ML-HSE06 gives a monoclinic InAl₃K₆P₆(102̄) slab in C2, no. 5 (from the bulk band edges) an ionization potential of 3.44 eV.